Estimates, from a fitted model

For each compound: ML-estimated elastic constant C12 [GPa]; ML-estimated nanoindentation hardness [gigapascals]; ML-estimated Youngs modulus [GPa]; ML-estimated thermal conductivity k [W/m·K]; ML-estimated volume per atom [Å³/atom]
VB₁₂ 120 33.1 463 38.6 7.41
LiCdF₃ 48 1.54 75 2.58 11.72
ordered K₀.₅Cs₀.₅Br 6.6 0.109 18.0 1.22 40.1
Mn2.43Fe0.47Ca0.12Al1.98Si2.94Ge0.06O12 110 13.6 235 4.13 9.84
W₀.₀₅Nb₀.₉₅C₀.₉₆₄ 130 18.9 473 51 11.09
F₂ 3.6 0.52 8.9 2.33 15.15
Cu₀.₉₉₇₇Ag₀.₀₀₂₃ 120 1.81 127 409 11.75
Au₃La 79 2.19 69 20.0 21.5
Al₀.₀₄Ca₂.₉₉Fe₁.₉₆Mg₀.₀₁O₁₂Pb₃ 90 6.4 151 2.64 12.65
Cr2TeP2O10 52 9.7 146 3.60 11.94
YGa2Pt2N 120 7.8 181 13.6 15.54
Zr₂MnSe [Fm3̄m] 73 6.1 149 4.63 18.66
CaLiF₃ 40 1.56 106 3.76 11.06
MoC 220 23.0 546 130 10.25
Nd₈CoCd₃ 34 1.63 49.7 3.59 29.0
Ba3Eu2Ti2S3O19 58 4.77 100 2.12 13.79